Machine-learned estimates follow: all values approximate what the named method would give, and none is a calculation or measurement. Some random noise has been added.

ML-predicted HSE06 | Co substituting for Sr and N on the O sublattice in adjacent positions in the tetragonal SrTiO3 lattice | defect binding energy (pair and separate parts all uncharged, positive means bound) | 2.6 eV
For a system consisting of interstitial Pt at the junction of amorphous Ga2O3 and Si3Ge(001) (remark: an idealized interface; a learned potential made the glass), the ML-predicted r2SCAN minimum segregation energy (interface minus semiconductor interior, at the most favourable site) is about -0.67 eV.
The ML-predicted HSE06 prediction for the pair dissociation energy (energy needed to split the neutral pair into isolated neutral defects) of a complex of Ba substituting for Si and S on the Si sublattice at nearest-neighbour separation in SiGe, ordered as zinc blende (the real alloy is random) is about 1.78 eV.
Density functional theory with ML-predicted r2SCAN puts the relaxed interfacial work of separation for C40-type TaSi2(10-11) covered first with Cl at 10.8 atoms per nm² and then with Au(111) (remark: not checked against measurements) at about 0.1 J/m2.
For the Rh(001)/SiC(10-10) (4H structure) interface after the addition of S at a dose of 1.1e15 cm^-2 (remark: this method failed its lab check), the relaxed adhesion energy (work per area to split the interface, minimized over which surface keeps the impurity) at the ML-predicted r2SCAN+rVV10 level of theory is 1.31 J/m2.
For an overlayer of Al3Sc(111) on TiSi2(111) (C54 structure) with a sheet density of 6.7e14 O atoms per cm² at the buried interface (remark: not checked against measurements), we find the ML-predicted r2SCAN relaxed work of adhesion to be about 0.8 J/m².
The predicted neutral-state binding energy for a defect pair in SiGe (F-43m) with a single C atom replacing Si next to Sb substituting for Si, using ML-predicted HSE06, is 0.5 eV.
The ML-predicted HSE06 functional places the attachment energy (one extra neutral interstitial joining a neutral cluster, positive if bound) for the defect in silicon made by adding the Mo interstitial to a dopant-vacancy complex of composition Ge3V at 2.8 eV.
Q: What is the ML-predicted HSE06 defect-defect binding energy for Cu on the Si sublattice in the first coordination shell of interstitial Ru in SiGe (F-43m) (remark: all defects neutral)? A: about 1.7 eV.
The entry for Ir(001) bonded to lithium metasilicate-type Li2SiO3(100) with a sheet density of 9.4e14 O atoms per cm² in between (remark: this method failed a lab check: a work of adhesion's change between two substrates) records the ML-predicted r2SCAN+rVV10 work of separation (relaxed separated slabs minus the joined interface, per unit area, with the impurity on its preferred side) as 0.78 J/m2.
Modelling the ZrSi2 (C49)/SiGe(001) heterointerface hosting an extra Ru atom between lattice sites (remark: an idealized interface) with ML-predicted r2SCAN, one finds that the segregation energy (best interface site versus semiconductor bulk, negative values favour pile-up) is -3.4 eV.
Density functional theory with ML-predicted HSE06 puts the binding energy (cost of moving the two defects far apart, all species neutral) for Zr substituting for Si and the Pt-on-Ge substitution in adjacent positions in the SiGe, ordered as zinc blende (the real alloy is random) lattice at 1.3 eV.
In the ML-predicted HSE06 description of a defect pair in fluorite CaF2 with an extra vanadium atom between lattice sites next to the Cu interstitial, the binding energy (energy released when two neutral defects form a neutral pair) is -0.8 eV.
In ML-predicted r2SCAN, the interface segregation energy (referenced to the dopant inside the semiconductor, negative if the best interface site attracts it) associated with substitutional S at an interface site in the Ti5Si3/Ge(110) stack (remark: an idealized interface) is about -3.6 eV.
In the ML-predicted HSE06 description of Si (Fd-3m) containing an extra Ti atom between lattice sites attached to the vacancy-dopant cluster AsV (remark: all defects neutral), the incremental interstitial binding energy is about 3.2 eV.
Note on interstitial Al directly beside substitutional Co on the Ge site in SiGe, ordered as zinc blende (the real alloy is random): pair binding energy (neutral charge states, negative if unbound) with ML-predicted HSE06 is about 2.55 eV.
System: one W atom in an interstitial position with the O-on-Se substitution as its nearest neighbour in zinc-blende ZnSe (remark: all defects neutral); functional: ML-predicted HSE06; defect-defect binding energy: 1.5 eV.
For the dopant segregation energy (best interface site relative to the semiconductor interior, negative if the interface is preferred) of the Nb5Si3/Ge(111) interface with the Te-on-Ge substitution (remark: an idealized interface), ML-predicted r2SCAN yields -2.67 eV.
